# Output of a DFT surrogate for possibly hypothetical materials

[ML-r2SCAN] amorphous SiO2/HfO2 with an oxide layer of 50% Ca and 50% Dy (remark: a learned potential made the glass; this method failed a lab check; the HfO2 is largely crystalline): threshold shift = -0.66 V
[ML-r2SCAN] ThSc2 (space group R-3m), neutral V_Sc, Sc-rich chemical potentials: defect formation energy = 1.7 eV
[ML-HSE06 on a learned potential's paths] Y3GaO6 (space group R-3), O diffusion via vacancies, ion charge: -2, path: the easiest: migration barrier = 0.8 eV
[ML-r2SCAN] KMoO3(OH) (space group P43): estimated band gap = 4.5 eV
[ML-r2SCAN] SrMnTeO6 (space group P312): energy of formation = -2.0 eV per atom
[ML-r2SCAN] BaPr2Zn6In2Si5 (space group P4/nmm) (remark: 4f levels left out): estimated band gap = 0.0 eV
[ML-r2SCAN] Mg3Sc2Zn5Au6 (space group Cmc21): estimated band gap = 0.0 eV
[ML-r2SCAN+D3] amorphous Se53Ge37Sb10 (remark: a learned potential made the glass): formation energy = -0.1 eV/atom
[ML-r2SCAN+rVV10] amorphous Nb2O5-HfO2-Ta2O5 (molar ratio 47.6:41.3:11.1) (remark: a learned potential made the glass): Young's modulus = 83 GPa
[ML-HSE06 + SOC] GaAs/In0.5Al0.5As0.5P0.5 heterojunction on Si0.75Ge0.25(001) (remark: this method failed a lab check): hole barrier from the first layer into the second = 0.4 eV
[ML-HSE06] Sr3(BO3)As (space group P63/mmc), (21-30) surface, from the bulk band edges: ionization potential = 2.8 eV
[ML-r2SCAN+rVV10] ZnF2 (100) on ZnCN2 (110) (remark: this method failed a lab check): work of separation = 0.8 J/m²